These calculated values have been blurred a little, so none is exact

- monoclinic HfO2, N on O's site next to N on O's site: approximate HSE06 binding energy (positive if they attract) (N_O(+2) + N_O(+2) → N_O–N_O(+4)) 3.37 eV